Estimates for ideal, clean interfaces

When a film of CoGa3(111) [P42/mnm] on BN(0001) [P63/mmc] is calculated with estimated r²SCAN+rVV10 (remark: this method failed a lab check: work of separation), the ideal work of separation is 0.35 J/m².
We ran estimated r²SCAN+rVV10 on a film of NiSb2(101) [Pnnm] on Ti4O5(100) [I4/m] and found that its ideal work of separation is 1.67 J/m².
We ran estimated r²SCAN+rVV10 on P21/c As2Se3(010) on Fm-3m Rb2Te(110) and found that its ideal work of separation is 0.35 J/m².
We ran estimated r²SCAN+rVV10 on a film of ScB2(10-11) [P6/mmm] on CdCl2(0001) [R-3m] (remark: this method failed a lab check: work of separation) and found that its ideal work of separation is 0.44 J/m².
When a film of Nb(100) [Im-3m] on HfRu(100) [Pm-3m] is calculated with estimated r²SCAN+rVV10, the ideal work of separation is 6.61 J/m².
When a film of Sb2Te3(0001) [R-3m] on PbSe(100) [Fm-3m] is calculated with estimated r²SCAN+rVV10, the ideal work of separation is 0.3 J/m².
When CuPd(110) on YTaO4(−111) (M′-fergusonite structure) is calculated with estimated r²SCAN+rVV10 (remark: this method failed a lab check: a work of adhesion's change between two substrates), the ideal work of separation is 0.96 J/m².
When a film of Sr2NI(0001) [R-3m] on SrBr2(110) [P4/n] is calculated with estimated r²SCAN+rVV10, the ideal work of separation is 0.55 J/m².
We ran estimated r²SCAN+rVV10 on a Hf(0001) coating on KMgF3(110) (remark: this method failed a lab check: a work of adhesion's change between two substrates) and found that its ideal work of separation is 0.96 J/m².
We ran estimated r²SCAN+rVV10 on a film of ScPt3(100) [Pm-3m] on Ni3Ge(100) [Pm-3m] and found that its ideal work of separation is 4.44 J/m².
We ran estimated r²SCAN+rVV10 on a film of Y2BiO2(001) [I4/mmm] on HfSiO4(101) [I41/amd] (remark: this method failed a lab check: work of separation) and found that its ideal work of separation is 1.61 J/m².
We ran estimated r²SCAN+rVV10 on an Au(001) coating on SrMoO4(112) (remark: this method failed a lab check: a work of adhesion's change between two substrates) and found that its ideal work of separation is 0.62 J/m².
We ran estimated r²SCAN+rVV10 on a film of Ti3Al(10-10) [P63/mmc] on TbHg(100) [Pm-3m] and found that its ideal work of separation is 3.1 J/m².
When a film of NaErS2(0001) [R-3m] on TiO2(110) [P42/mnm] is calculated with estimated r²SCAN+rVV10, the ideal work of separation is 0.48 J/m².
We ran estimated r²SCAN+rVV10 on P3121 IrGe4(10-11) on I41md TaP(101) and found that its ideal work of separation is 2.64 J/m².
We ran estimated r²SCAN+rVV10 on a film of Ag2SiO3(011) [P212121] on Te(10-10) [P3121] and found that its ideal work of separation is 1.02 J/m².